compound, symmetry, case, method, remark, result
RuGaO4, P21/c, -, ML-PBEsol+U, -, optical permittivity ε_opt 12.8
InBiTl2Br6, R3, -, ML-hybrid DFT (HSE06), -, predicted E_gap 2.34 eV
AsSeF6, R-3, -, ML-DFT (r2SCAN), -, G-modulus 9.8 GPa
cubic Sr3SnO(100)/orthorhombic GeAsSe(001), -, -, ML-r2SCAN+rVV10 with HSE06 band edges, this method failed a lab check, Schottky barrier to the conduction band 1.05 eV
Ga3Mn(101), P42/mnm, -, ML-DFT (r2SCAN), -, electron work function 4.26 eV
fcc Pt, -, dilute solid solution of iridium, ML-DFT (r2SCAN), -, heat of solution ΔH_sol from the pure element 0.07 eV
ZrNi2Si2/Si(001), -, -, ML-r2SCAN with HSE06 band edges, this method failed a lab check, Schottky barrier to the conduction band 0.50 eV
Al0.375Ga0.625N/ZnO on GaN(0001), -, -, ML-HSE06 + SOC, this method failed a lab check, CBO (second layer relative to the first layer) -0.83 eV
Al-terminated AlB2(0001)–Cr(110) interface, -, -, ML-r2SCAN+rVV10, this method failed a lab check, ideal work of separation 3.85 J/m2
ScHf4NbO4W2, P4/mmm, -, ML-DFT-PBEsol, -, incompressibility 216 GPa
AuScS2, Pnma, interstitial Sc (Sc(i)), ML-r2SCAN with HSE06 band edges, further charges may be stable, (+1/0) charge transition level above the VBM 2.09 eV
Pd5C3, R-3m, -, ML-DFT (r2SCAN), -, ΔE_f 0.21 eV per atom
Mg4CdTe4Se, Imm2, "neutral Se vacancy (VSe), Se-rich", ML-r2SCAN+rVV10, -, formation enthalpy 3.84 eV
Ga8Be3Ti4MgO24, P-1, substitutional Sc on the Mg site (ScMg), "an ML model of the study of a defect (r2SCAN, against HSE06's band edges)", further charges may be stable, defect formation enthalpy at mid-gap E_F under the growth conditions most favourable to the defect -0.86 eV
HgLiPS4, I-4, -, ML-DFT (r2SCAN), -, r2SCAN electronic dielectric constant 5.35
GeAsTe glass (atomic ratio Ge:As:Te = 33:8:59), -, -, ML-r2SCAN+D3, a learned potential made the glass, formation energy per atom 0.07 eV per atom